Please note that all values here are machine-learned estimates of the indicated method's results, not actual calculations or measurements. Some random noise has been added.

This section concerns LiNbO3(11-20) (lithium niobate structure) covered first with a sheet density of 3.7e14 Cl atoms per cm² and then with In(101) (remark: not checked against measurements), whose work of separation in ML-estimated r2SCAN is 0.6 J/m2.
For the neutral complex binding energy of a defect pair in Si (Fd-3m) with interstitial Zn next to an extra Mn atom between lattice sites, ML-estimated HSE06 yields 1.3 eV.
With the ML-estimated r2SCAN functional, the interfacial segregation energy for an interstitial Co atom placed at the amorphous Sc0.9Al0.1O1.5-on-Si(001) interface (remark: an idealized interface; a learned potential made the glass) works out to -0.20 eV.
According to ML-estimated HSE06, the pair binding energy for substitutional Co on the Be site immediately neighbouring the V_O defect in wurtzite BeO (remark: all defects neutral) equals 1.82 eV.
We report the ML-estimated HSE06 trapping energy (energy released when the neutral cluster binds one more neutral interstitial) for the complex formed when the Pd interstitial joins a single Ga4V defect in Si (Fd-3m) as 2.2 eV.
In the ML-estimated HSE06 description of the Cl_i defect as a nearest neighbour of Ag at an interstitial site in ZnS (F-43m), the defect-pair binding energy (all species neutral, positive for attraction) is 3.4 eV.
In the ML-estimated r2SCAN description of a single Fe interstitial at the Si(110) face beneath a layer of TaGe2 (CrSi2 type) (remark: an idealized interface), the best-site segregation energy (interface minus semiconductor interior) is -2.77 eV.
Modelling one S atom in an interstitial position at the Si(111) face beneath a layer of NbGe2 (remark: an idealized interface) with ML-estimated r2SCAN, one finds that the bulk-to-interface segregation energy is -2.6 eV.
